Values estimated by a neural network for real and hypothetical materials.

Q: What does ML-r²SCAN give for the ZrO2 (11-2) surface (C2/m, no. 12)?
A: The ionization energy is 6.90 eV.

Task: estimate the ML-r²SCAN+rVV10 result for the GeMn2Te4 (001) surface (P2_1/c, no. 14).
Answer: ionization energy 5.23 eV

Q: What does ML-r²SCAN+rVV10 give for the TiV2O4 (310) surface (Fd-3m, no. 227)?
A: The ionization energy is 3.53 eV.

Task: estimate the ML-r²SCAN result for the CaY2Ag2O5 (001) surface (Pmmn, no. 59).
Answer: ionization energy 4.71 eV

Task: estimate the ML-r²SCAN+rVV10 result for the CsW2(NO2)F14 (210) surface (Pa-3, no. 205).
Answer: ionization energy 9.46 eV

Q: What does ML-r²SCAN give for the Tl3BSe3 (100) surface (P2_1/m, no. 11)?
A: The ionization energy is 4.60 eV.

Task: estimate the ML-r²SCAN+rVV10 result for the CaGa2SnAs4 (103) surface (I-42m, no. 121).
Answer: ionization energy 4.70 eV

Task: estimate the ML-r²SCAN result for the (11-1) surface of SrZn3Ge4O12 (C2/c).
Answer: ionization energy 6.73 eV

Task: estimate the ML-r²SCAN result for the MgAl2HfN4 (102) surface (I-42m, no. 121).
Answer: ionization energy 4.58 eV

Task: estimate the ML-r²SCAN result for the Sr3ZnSb2O9 (01-12) surface (P-3m1, no. 164).
Answer: ionization energy 5.91 eV

Task: estimate the ML-r²SCAN result for the (32-2) surface of K2Rb3TiAuO5 (P1).
Answer: ionization energy 2.61 eV

Q: What does ML-r²SCAN give for the Mg2GeSiN4 (114) surface (P-4m2, no. 115)?
A: The ionization energy is 4.82 eV.

Task: estimate the ML-r²SCAN result for the AlVO3 (20-1) surface (C2/m, no. 12).
Answer: ionization energy 4.63 eV

Task: estimate the ML-r²SCAN result for the (10-1) surface of Na4In2S5 (P21/c).
Answer: ionization energy 5.01 eV

Q: What does ML-r²SCAN+U+rVV10 give for the (0001) surface of W3Bi2O12 (R32)?
A: The ionization energy is 7.03 eV.

Q: What does ML-r²SCAN give for the Na5Ho4Si4O16F (100) surface (I-4, no. 82) (remark: 4f levels left out)?
A: The ionization energy is 5.65 eV.

Task: estimate the ML-r²SCAN result for the Cs2ZnSnSe4 (100) surface (I-4, no. 82).
Answer: ionization energy 5.62 eV

Q: What does ML-r²SCAN give for the Fe2GaF6 (0001) surface (P-3m1, no. 164)?
A: The ionization energy is 4.27 eV.

Task: estimate the ML-r²SCAN+rVV10 result for the BaSb2Te4 (101) surface (Pnma, no. 62).
Answer: ionization energy 4.89 eV

Task: estimate the ML-r²SCAN+rVV10 result for the (110) surface of TlSmTa2O8 (C2/c) (remark: 4f levels left out).
Answer: ionization energy 6.90 eV

Q: What does ML-r²SCAN+rVV10 give for the CuNb2O6 (001) surface (C2/c, no. 15)?
A: The ionization energy is 7.34 eV.

Task: estimate the ML-r²SCAN result for the KBeAs (001) surface (P4/nmm, no. 129).
Answer: ionization energy 1.32 eV

Task: estimate the ML-r²SCAN result for the Cs2Pb2O3 (100) surface (I2_13, no. 199).
Answer: ionization energy 3.27 eV

Q: What does ML-r²SCAN+U give for the Fe2O(SeO4)2 (010) surface (Cmce, no. 64)?
A: The ionization energy is 8.13 eV.

Q: What does ML-r²SCAN give for the BaY2O4 (100) surface (Imm2, no. 44)?
A: The ionization energy is 4.08 eV.

Q: What does ML-r²SCAN give for the ZnSeO4 (001) surface (Fddd, no. 70)?
A: The ionization energy is 8.37 eV.

Q: What does ML-r²SCAN give for the NaScO2 (10-14) surface (R-3m, no. 166)?
A: The ionization energy is 4.97 eV.

Task: estimate the ML-r²SCAN result for the (110) surface of RbSbAs2 (I-42d).
Answer: ionization energy 3.94 eV

Task: estimate the ML-r²SCAN result for the Er2TiS5 (100) surface (Pnma, no. 62) (remark: 4f levels left out).
Answer: ionization energy 5.97 eV

Task: estimate the ML-r²SCAN result for the (01-18) surface of LiSr3TaO6 (R-3c).
Answer: ionization energy 3.67 eV

Q: What does ML-r²SCAN give for the (0001) surface of Ca6AlP5 (P63/mcm)?
A: The ionization energy is 3.13 eV.

Task: estimate the ML-r²SCAN result for the (001) surface of MgMnGa4Se8 (C2).
Answer: ionization energy 5.75 eV